Machine-learning estimates, not calculations

Ca on Ga's site next to Mo on Ga's site in beta-Ga2O3 [C2/m] was studied in surrogate HSE06, where its complex binding energy (Ca_Ga (q = -1) + Mo_Ga (q = +3) → (Ca_Ga–Mo_Ga) (q = +2), energy released on pairing) equals 1.31 eV.

A beryllium interstitial next to a sodium interstitial in 4H-SiC was studied in estimated HSE06, where its complex binding energy (Be_i (q = 0) + Na_i (q = +1) → (Be_i–Na_i) (q = +1), energy released on pairing) equals 0.43 eV.